Estimates, from a fitted model

Columns: ML-estimated atomic volume Ω [Å³]; ML-estimated bulk modulus K [GPa]; ML-estimated Debye temperature [K]
Cd2H10C3S2N2 = 11.89 14 239
Lu1.98Yb0.02S3 (R-3c) = 23.7 74 262
BaAlAgSe3 = 26.5 40 207
La1.65Ca0.35VO4 (I4/mmm, #139) = 13.36 140 429
HSc2NO5 = 10.92 90 461
Cd2GaCuS4 = 21.7 71 268
CuH5C3SClN3 (P21/c, #14) = 11.77 17 273
Ag4GeH5N2OF2 (P21/c, #14) = 12.40 34 219
YInPd = 21.5 90 223
CaO8Si2Sr3 = 13.63 100 488
K3P4W4O22 = 14.56 47 355
CaMoSO6 = 13.75 44 332
Li3SiAs3O4 = 14.59 42 377
Sr2GeO4 = 15.02 90 401
Sr3ZnPdO6 = 13.52 130 406
H2Ga6Ge2BrCl = 20.9 32 223
ordered Ba1.75Ca0.25O3 = 17.94 74 289
Na0.5GePb1.75S3.4Si0.6 = 24.3 34 195
C7BrOF4 = 13.66 11 196
LiGeNO = 10.95 100 591
GdNiIn = 20.4 80 233
LaCo4 = 15.29 100 261
ZnPdBr6 = 29.7 14 135
ZnGa2Hg4Se8 = 25.8 44 176
Eu4AgHg2AsSe10 = 25.7 53 176
CaH7C2AsO8 = 10.01 33 357
Na2MnCoC6N6O2 = 16.85 31 302
Ba6La10Pd2O23 = 17.04 110 335
NH4Mg2BO3Cl2 = 11.65 41 428
Mn5Sb2Pb3O16 = 12.19 120 368
Ba5As3BrO12 = 17.88 65 304
Ba3V6H20C6O22 = 10.45 41 377